ML-r²SCAN+rVV10 gives gallium-silicon-selenium glass (19 at.% Ga, 11 at.% Si and 70 at.% Se) (remark: a learned potential made the glass) a density of 4.12 g/cm3.
ML-DFT-r2SCAN predicts that Sb3Zr on a-HfO2, with 4.5 O/nm² at the interface (remark: a learned potential made the glass; this method failed a lab check) has a gate electrode EWF of 4.43 eV.
ML-DFT-HSE06 predicts that Mn on Al's site in Ga7AlP8 (F-43m) (remark: further charges may be stable) has an E(-/0) - E_VBM of 0.38 eV.
ML-r²SCAN+rVV10 with HSE06 band edges gives a cubic FeCo(110) contact on cubic Xe(111) (remark: this method failed a lab check) an n-type Schottky barrier of 3.37 eV.